# Estimates from a network trained on simulations for known or invented materials

Task: estimate the ML-r2SCAN+rVV10 with HSE06 band edges result for oxygen substituting for selenium in In1 Se3 Si1 in C2/m, #12 (in the growth regime where the defect forms most readily) (remark: further charges may be stable).
Answer: formation energy with Fermi level at valence band top (charge 0) 1.37 eV

Q: What does ML-r2SCAN+rVV10 with HSE06 band edges give for C on As's site in CdInAsS in R3m (in the growth that favours it most) (remark: further charges may be stable)?
A: The formation energy with Fermi level at valence band top (charge 0) is 3.09 eV.

Q: What does ML-r2SCAN with HSE06 band edges give for chlorine substituting for selenium in Bi1 Ru1 Se1 in P21/c, #14 (in the growth regime where the defect forms most readily) (remark: further charges may be stable)?
A: The formation energy with Fermi level at valence band top (charge 0) is 1.64 eV.

Q: What does ML-r2SCAN with HSE06 band edges give for antimony substituting for tin in As1 P3 Sn2 Zn2 in C2, #5 (in the growth regime where the defect forms most readily) (remark: further charges may be stable)?
A: The formation energy with Fermi level at valence band top (charge 0) is 1.50 eV.

Q: What does ML-r2SCAN with HSE06 band edges give for gallium substituting for germanium in ordered Ge0.25Si0.75 in P-4m2, #115 (in the growth regime where the defect forms most readily) (remark: further charges may be stable)?
A: The formation energy with Fermi level at valence band top (charge 0) is 0.83 eV.

Q: What does ML-r2SCAN with HSE06 band edges give for chromium substituting for scandium in Ag1 Sc1 Se2 in P-3m1, #164 (in the growth regime where the defect forms most readily) (remark: further charges may be stable)?
A: The formation energy with Fermi level at valence band top (charge 0) is 0.44 eV.

Task: estimate the ML-r2SCAN with HSE06 band edges result for carbon substituting for arsenic in Al3 As2 Cu1 Se2 in P-4m2, #115 (in the growth regime where the defect forms most readily) (remark: further charges may be stable).
Answer: formation energy with Fermi level at valence band top (charge 0) 2.03 eV

Task: estimate the ML-r2SCAN with HSE06 band edges result for an interstitial hydrogen atom in Ag5 Ba2 La1 S6 in C2/m, #12 (in the growth regime where the defect forms most readily) (remark: further charges may be stable).
Answer: formation energy with Fermi level at valence band top (charge 0) 2.19 eV

Task: estimate the ML-r2SCAN+rVV10 with HSE06 band edges result for magnesium substituting for indium in ordered InAs0.75P0.25 in P-43m, #215 (in the growth regime where the defect forms most readily) (remark: further charges may be stable).
Answer: formation energy with Fermi level at valence band top (charge 0) 0.94 eV

Q: What does ML-r2SCAN+rVV10 with HSE06 band edges give for zirconium substituting for samarium in Au3 Bi4 Sm3 in I-43d, #220 (in the growth regime where the defect forms most readily) (remark: further charges may be stable)?
A: The formation energy with Fermi level at valence band top (charge 0) is 1.04 eV.

Q: What does ML-r2SCAN+rVV10 with HSE06 band edges give for an interstitial hydrogen atom in Cl6 Cs2 Er1 K1 in Fm-3m, #225 (in the growth regime where the defect forms most readily) (remark: further charges may be stable)?
A: The formation energy with Fermi level at valence band top (charge 0) is 3.03 eV.

Task: estimate the ML-r2SCAN with HSE06 band edges result for europium substituting for barium in barium dihydride in Fm-3m, #225 (in the growth regime where the defect forms most readily) (remark: further charges may be stable).
Answer: formation energy with Fermi level at valence band top (charge 0) 0.51 eV

Task: estimate the ML-r2SCAN with HSE06 band edges result for Ti on Ta's site in ZnZrTa2O8 in P2 (in the growth that favours it most) (remark: further charges may be stable).
Answer: formation energy with Fermi level at valence band top (charge 0) 1.70 eV

Q: What does ML-r2SCAN with HSE06 band edges give for the thulium self-interstitial in thulium gallium garnet (Tm3Ga5O12) (in the growth regime where the defect forms most readily) (remark: further charges may be stable)?
A: The formation energy with Fermi level at valence band top (charge 0) is 8.26 eV.

Task: estimate the ML-r2SCAN with HSE06 band edges result for tin substituting for antimony in bismuth antimonate in C2/c, #15 (in the growth regime where the defect forms most readily) (remark: further charges may be stable).
Answer: formation energy with Fermi level at valence band top (charge 0) 1.90 eV

Task: estimate the ML-r2SCAN+rVV10 with HSE06 band edges result for an indium-on-phosphorus antisite in indium monophosphide in F-43m, #216 (in the growth regime where the defect forms most readily) (remark: further charges may be stable).
Answer: formation energy with Fermi level at valence band top (charge 0) 2.28 eV

Q: What does ML-r2SCAN with HSE06 band edges give for a magnesium-on-barium antisite in B2 Ba2 Mg1 O6 in R-3m, #166 (in the growth regime where the defect forms most readily) (remark: further charges may be stable)?
A: The formation energy with Fermi level at valence band top (charge 0) is 1.66 eV.

Q: What does ML-r2SCAN with HSE06 band edges give for carbon substituting for sulfur in Ag3 Rb1 S2 in C2/m, #12 (in the growth regime where the defect forms most readily) (remark: further charges may be stable)?
A: The formation energy with Fermi level at valence band top (charge 0) is 5.19 eV.

Task: estimate the ML-r2SCAN+rVV10 with HSE06 band edges result for aluminum substituting for zinc in ordered ZnTe0.25Se0.75 in R3m, #160 (in the growth regime where the defect forms most readily) (remark: further charges may be stable).
Answer: formation energy with Fermi level at valence band top (charge 0) 0.86 eV

Q: What does ML-r2SCAN with HSE06 band edges give for magnesium substituting for aluminum in Al1 Ca1 Nb1 O5 in C2/c, #15 (in the growth regime where the defect forms most readily) (remark: further charges may be stable)?
A: The formation energy with Fermi level at valence band top (charge 0) is 2.25 eV.

Task: estimate the ML-r2SCAN+rVV10 with HSE06 band edges result for fluorine substituting for sulfur in S1 Te2 in P63mc, #186 (in the growth regime where the defect forms most readily) (remark: further charges may be stable).
Answer: formation energy with Fermi level at valence band top (charge 0) 0.85 eV

Q: What does ML-r2SCAN+rVV10 with HSE06 band edges give for a cadmium-on-selenium antisite in Be1 Cd4 Se5 in I-4, #82 (in the growth regime where the defect forms most readily) (remark: further charges may be stable)?
A: The formation energy with Fermi level at valence band top (charge 0) is 2.25 eV.

Task: estimate the ML-r2SCAN+rVV10 with HSE06 band edges result for gadolinium substituting for indium in Ag1 Cu1 Ga1 In1 Te4 in I-4, #82 (in the growth regime where the defect forms most readily) (remark: further charges may be stable).
Answer: formation energy with Fermi level at valence band top (charge 0) 1.13 eV

Task: estimate the ML-r2SCAN with HSE06 band edges result for interstitial O in Sr2TiO4 in Fddd (in the growth that favours it most) (remark: further charges may be stable).
Answer: formation energy with Fermi level at valence band top (charge 0) 1.81 eV

Q: What does ML-r2SCAN with HSE06 band edges give for nitrogen substituting for oxygen in Ba1 In2 O4 in P21/m, #11 (in the growth regime where the defect forms most readily) (remark: further charges may be stable)?
A: The formation energy with Fermi level at valence band top (charge 0) is 2.91 eV.

Task: estimate the ML-r2SCAN with HSE06 band edges result for indium substituting for gallium in gallium orthotantalate in P2/c, #13 (in the growth regime where the defect forms most readily) (remark: further charges may be stable).
Answer: formation energy with Fermi level at valence band top (charge 0) 0.35 eV

Q: What does ML-r2SCAN+rVV10 with HSE06 band edges give for zinc substituting for indium in In3 P4 Sm1 in P-43m, #215 (in the growth regime where the defect forms most readily) (remark: further charges may be stable)?
A: The formation energy with Fermi level at valence band top (charge 0) is 1.21 eV.

Task: estimate the ML-r2SCAN with HSE06 band edges result for interstitial H in NdPS in Pnma (in the growth that favours it most) (remark: further charges may be stable).
Answer: formation energy with Fermi level at valence band top (charge 0) 1.33 eV

Q: What does ML-r2SCAN with HSE06 band edges give for an interstitial hydrogen atom in La2 O6 Pd1 Zn1 in P21/c, #14 (in the growth regime where the defect forms most readily) (remark: further charges may be stable)?
A: The formation energy with Fermi level at valence band top (charge 0) is 1.63 eV.

Q: What does ML-r2SCAN+rVV10 with HSE06 band edges give for indium substituting for potassium in Au1 K2 P1 in Cmcm, #63 (in the growth regime where the defect forms most readily) (remark: further charges may be stable)?
A: The formation energy with Fermi level at valence band top (charge 0) is 1.14 eV.

Task: estimate the ML-r2SCAN with HSE06 band edges result for carbon substituting for arsenic in As3 Be2 P1 Sn2 in C2, #5 (in the growth regime where the defect forms most readily) (remark: further charges may be stable).
Answer: formation energy with Fermi level at valence band top (charge 0) 2.79 eV